Properties predicted by machine learning for real and hypothetical materials (not first-principles results)

## a-As<sub>39</sub>Si<sub>31</sub>Te<sub>30</sub>
ML-r2SCAN+rVV10 results
remark: a learned potential made the glass
formation energy: 0.07 eV atom⁻¹

## a-SiO<sub>2</sub>-HfO<sub>2</sub> (46 mol% HfO<sub>2</sub>, balance SiO<sub>2</sub>)
ML-r2SCAN+rVV10 results
remark: a learned potential made the glass
formation energy: -3.26 eV atom⁻¹

## a-Co<sub>55</sub>B<sub>29</sub>Si<sub>16</sub>
ML-r2SCAN results
remark: a learned potential made the glass
formation energy: -0.11 eV atom⁻¹

## amorphous C65B16H10N9 at 2.339 g/cm³
ML-r2SCAN+rVV10 results
remark: a learned potential made the glass
formation energy: 0.21 eV atom⁻¹

## amorphous Y33Si26Ni25Hf16 oxide
ML-r2SCAN+rVV10 results
remark: a learned potential made the glass
formation energy: -3.25 eV atom⁻¹

## a-N<sub>39</sub>C<sub>33</sub>Te<sub>28</sub> (ρ = 2.584 g/cm³)
ML-r2SCAN+rVV10 results
remark: a learned potential made the glass
formation energy: 0.13 eV atom⁻¹

## amorphous SiO<sub>2</sub>/WO<sub>3</sub>-doped In<sub>2</sub>O<sub>3</sub> (7.4 mol% SiO<sub>2</sub> and 7.4 mol% WO<sub>3</sub>)
ML-r2SCAN+rVV10 results
remark: a learned potential made the glass
formation energy: -1.87 eV atom⁻¹

## a-C<sub>62</sub>Si<sub>26</sub>Hf<sub>12</sub> (ρ = 2.592 g/cm³)
ML-r2SCAN+rVV10 results
remark: a learned potential made the glass
formation energy: 0.22 eV atom⁻¹